Estimated by a model fitted to DFT

[ML-estimated r2SCAN+rVV10] ScPt(110) grown on ZnO(10-10) (remark: this method failed a lab check: work of separation): work of separation = 2.03 J/m²
[ML-estimated r2SCAN+rVV10] Ag3AsS4(010) grown on Ca2PI(0001): work of separation = 0.24 J/m²
[ML-estimated r2SCAN+rVV10] SrS2(001) grown on hexagonal CdS(10-10): work of separation = 0.66 J/m²
[ML-estimated r2SCAN+rVV10] ScGe(010) grown on WN(10-10): work of separation = 2.25 J/m²
[ML-estimated r2SCAN+rVV10] VTc(111) grown on ZrSiSe(001): work of separation = 2.05 J/m²
[ML-estimated r2SCAN+rVV10] NdCd(110) grown on Sr2SnS4(100) (remark: this method failed a lab check: work of separation): work of separation = 1.41 J/m²
[ML-estimated r2SCAN+rVV10] P-3m1 Sb2Te(0001) on P6/mmm ScB2(0001): work of separation = 1.87 J/m²
[ML-estimated r2SCAN+rVV10] NiSi(001) grown on Mo2N(101): work of separation = 4.48 J/m²
[ML-estimated r2SCAN+rVV10] HfW2(111) grown on LaMg2(111): work of separation = 3.57 J/m²
[ML-estimated r2SCAN+rVV10] Cu2HgSiTe4(001) grown on TiO2(100) [P42/mnm]: work of separation = 0.36 J/m²
[ML-estimated r2SCAN+rVV10] KMgH3(100) grown on Cu3NbSe4(100): work of separation = 0.71 J/m²
[ML-estimated r2SCAN+rVV10] La(111) in contact with Li-terminated γ-LiAlO2-structured LiAlO2(101) (remark: this method failed a lab check: a work of adhesion's change between two substrates): work of separation = 0.89 J/m²
[ML-estimated r2SCAN+rVV10] InTe(100) grown on BaMg2P2(0001) (remark: this method failed a lab check: work of separation): work of separation = 0.63 J/m²
[ML-estimated r2SCAN+rVV10] Fe3O4(100) grown on NbO(100): work of separation = 3.71 J/m²
[ML-estimated r2SCAN+rVV10] GaSb(111)A grown on BaAl2O4(0001): work of separation = 0.91 J/m²
[ML-estimated r2SCAN+rVV10] Pm-3m PdCu3(110) on F-43m SiC(110) (remark: this method failed a lab check: work of separation): work of separation = 2.9 J/m²
[ML-estimated r2SCAN+rVV10] Fm-3m Co(111) on Im-3m Cs(100): work of separation = 1.15 J/m²
[ML-estimated r2SCAN+rVV10] TiSi2(010) [Cmcm] grown on Ga2S3(010) (remark: this method failed a lab check: work of separation): work of separation = 1.27 J/m²
[ML-estimated r2SCAN+rVV10] Im-3m Ta(110) on P6/mmm YSi2(10-11): work of separation = 3.71 J/m²
[ML-estimated r2SCAN+rVV10] SrHfO3(010) grown on BaSnO3(100): work of separation = 3.13 J/m²
[ML-estimated r2SCAN+rVV10] PdCoO2(01-12) grown on Li2Se(110) (remark: this method failed a lab check: work of separation): work of separation = 1.16 J/m²
[ML-estimated r2SCAN+rVV10] BaWO4(001) grown on FeS2(100): work of separation = 1.18 J/m²
[ML-estimated r2SCAN+rVV10] V2AlC(0001) grown on cubic SrZrO3(100) (remark: this method failed a lab check: work of separation): work of separation = 2 J/m²
[ML-estimated r2SCAN+rVV10] Sn(110) grown on Nb2Se(100): work of separation = 1.46 J/m²